Crystal; Space group; Theory; Intensity reflection coefficient at 633 nm [%]
BaSr₃Y₃; P1̄; ML-r²SCAN; 57.4
InO₃Sc₄; P6₃/mmc; ML-r²SCAN; 59.3
PdPt₂Ta; P4mm; ML-r²SCAN; 51.5
In₆LiRh₂Ru; C2/m; ML-r²SCAN; 50.3
TaScC2; P3m1; ML-r2SCAN+rVV10; 48.1
Ba₂BiO₅Ra; Cmc2₁; ML-r²SCAN; 10.9
La₂RuSr; R3̄m; ML-r²SCAN; 51.4
LaNiPd₂; P4/mmm; ML-r²SCAN; 50.3